{"formula": "Na2YTlF6", "sg": "R3", "xc": "ML-r²SCAN+rVV10 shifted to the HSE06 gap", "Abbe number": 42.2}
{"formula": "CaAg₂NiF₆", "sg": "#59", "xc": "ML-r²SCAN+U", "hole density-of-states effective mass [m_0]": 13.4}
{"formula": "ScMgRh2Ga2", "sg": "P-3m1", "xc": "ML-r2SCAN", "R at λ = 550 nm [%]": 54.4}
{"formula": "In₃Fe₄CoSn₃C", "sg": "#216", "xc": "ML-r2SCAN", "T_Debye [K]": 290}
{"formula": "CdNb2N4", "sg": "Cmcm", "xc": "ML-r2SCAN", "VB1–VB2 splitting [eV]": 0.207}
{"formula": "K₃Al₂GaO₆", "sg": "#146", "case": "temperature: 300 K", "xc": "ML-r²SCAN+U", "thermal diffusivity of the lattice [mm²/s]": 0.78}
{"formula": "HgGaSCl", "sg": "P3m1", "xc": "ML-HSE06", "predicted smallest direct band-gap energy E_g,dir [eV]": 2.25}
{"formula": "Sc₃CSb", "sg": "#63", "xc": "ML-r2SCAN", "average imaginary part of the interband relative permittivity (800–2500 nm)": 15.6}
{"formula": "VMn₃N", "sg": "#129", "xc": "ML-r2SCAN", "atomisation energy per atom [eV atom⁻¹]": 4.29}
{"formula": "ordered Sb₃Te₁.₅S₄.₅As", "sg": "#62", "xc": "ML-r²SCAN+rVV10 shifted to the HSE06 gap", "Δn at 589 nm": 1.00}
{"formula": "CaLa₄Al₄TiO₁₅", "sg": "#65", "xc": "ML-r2SCAN", "maximum IR mode intensity [km/mol]": 3668}
{"formula": "Ca₃Nb₆In₄Bi₂O₂₇", "sg": "#139", "xc": "ML-r2SCAN", "predicted E_g^SOC [eV]": 2.33}
{"formula": "ScMnFeGe2", "sg": "I-4m2", "xc": "ML-r2SCAN", "incompressibility K [GPa]": 108}
{"formula": "MgCu₂Au₂", "sg": "#166", "xc": "ML-r2SCAN", "lowest of the three principal unscreened plasma energies [eV]": 7.18}
{"formula": "VWCrMn", "sg": "#216", "xc": "ML-r2SCAN", "ρ_calc [g/cm3]": 11.1}
{"formula": "Ba₅La₃SnRuAu", "sg": "#6", "xc": "ML-r2SCAN", "spin polarisation at the Fermi level [%]": 2}